Surrogate-model predictions

* 2H-MoS2 in P63/mmc, Ga on Mo's site next to interstitial Cr: surrogate HSE06 (remark: shallow levels aren't counted) acceptor level (0/−) above Ev 0.51 eV
* beta-Si3N4, C_i-Nb_Si: surrogate HSE06 binding energy for (Nb_Si-C_i) (q = +3) formed from Nb_Si (q = +1) + C_i (q = +2) (isolated defects minus complex) -0.91 eV
* rhombohedral perovskite LaAlO3, H_i-Be_Al: ML-estimated HSE06 (remark: shallow levels aren't counted) double donor level (2+/+) above Ev 0.4 eV
* ferroelectric orthorhombic HfO2, Co_i-Si_Hf: estimated HSE06 binding energy for neutral pair from neutral constituents (isolated defects minus complex) 1.23 eV
* wurtzite GaN in P63mc, As on N's site next to interstitial Cu: estimated HSE06 binding energy for neutral pair from neutral constituents (isolated defects minus complex) 0.33 eV
* 2H-WS2 in P6_3/mmc, Na_i-Zn_W: ML-estimated HSE06 (remark: shallow levels aren't counted) acceptor level (0/−) above Ev 0.16 eV
* alpha-Al2O3 in R-3c, Cr_i-Be_Al: ML-HSE06 binding energy for Fermi level at the valence band maximum (isolated defects minus complex) 0.27 eV
* zinc-blende GaAs in F-43m, Ti on Ga's site next to interstitial Na: estimated HSE06 (remark: shallow levels aren't counted) double donor level (2+/+) above Ev 0.34 eV
* HfZrO4 in Pc, Y_Zr-Te_O, an ordered alloy: ML-HSE06 (remark: shallow levels aren't counted) transition level (7+/5+) below Ec 4.91 eV
* TiO2 in P42/mnm, As migration by the interstitial mechanism, rutile, charge -1: ML-r2SCAN migration barrier 0.97 eV
* zincblende SiGe, Cu_i-Ag_Ge, an ordered alloy: surrogate HSE06 binding energy for (Ag_Ge-Cu_i) (q = +1) formed from Ag_Ge (q = 0) + Cu_i (q = +1) (isolated defects minus complex) 0.57 eV
* Ir, boron diffusing interstitially: ML-r2SCAN migration barrier 1.27 eV
* wurtzite BeO in P6_3mc, tungsten diffusing interstitially, 2+ charge state: ML-predicted r2SCAN migration barrier 2.11 eV
* hexagonal La2O3 in P-3m1, cobalt diffusing interstitially, 2+ charge state: surrogate r2SCAN migration barrier 0.94 eV
* ZnO, Lu_Zn-In_Zn: estimated HSE06 binding energy for (In_Zn-Lu_Zn) (q = +2) formed from In_Zn (q = +1) + Lu_Zn (q = +1) (isolated defects minus complex) -0.46 eV
* zincblende BAs in F-43m, gold diffusing interstitially, 1- charge state: ML-r2SCAN migration barrier 1.42 eV
* sinoite (Si2N2O), Cu_i-Mg_Si: estimated HSE06 (remark: shallow levels aren't counted) donor level (+/0) above Ev 1.22 eV
* h-BN, Sc_B-Nb_B: ML-estimated HSE06 binding energy for (Nb_B-Sc_B) (q = +1) formed from Nb_B (q = +1) + Sc_B (q = 0) (isolated defects minus complex) 0.77 eV
* rutile GeO2 in P4_2/mnm, Y_Ge-Ca_Ge: surrogate HSE06 (remark: shallow levels aren't counted) triple acceptor level (2−/3−) above Ev 1.97 eV
* GaSb, molybdenum diffusing interstitially, neutral charge state: ML-estimated r2SCAN migration barrier 0.83 eV
* c-In2O3, Mg_In-Be_In: ML-estimated HSE06 binding energy for neutral pair from neutral constituents (isolated defects minus complex) 0.93 eV
* alpha-quartz SiO2, P_O-Ga_Si: ML-predicted HSE06 binding energy for Fermi level at the valence band maximum (isolated defects minus complex) 5.92 eV
* 4H-SiC in P6_3mc, lutetium–vacancy pair moving on the carbon sublattice, 1- charge state: ML-r2SCAN migration barrier 4.73 eV
* InP, Zr_In-Sr_In: estimated HSE06 binding energy for neutral pair from neutral constituents (isolated defects minus complex) 1.69 eV